Machine-learning estimates for possibly hypothetical materials:

Crystal	Space group	System	Theory	Remark	Result
Cu2O(110) with a Mo3Ga(110) overlayer	-	-	ML-r2SCAN+rVV10 with HSE06 band edges	this method failed a lab check	barrier height Φ_Bn 0.80 eV
Sb(0001) bonded to BaWO4(001)	-	-	ML-r2SCAN+rVV10 with HSE06 band edges	-	barrier height Φ_Bn 2.57 eV
Ba2Au	Pnma	Ba migration by the vacancy mechanism, path: the easiest	ML-r2SCAN on a learned potential's paths	-	migration energy 0.45 eV
ordered Hg0.5Cd0.5P2	Pc, No. 7	-	ML-HSEsol	-	ΔH_f -0.09 eV per atom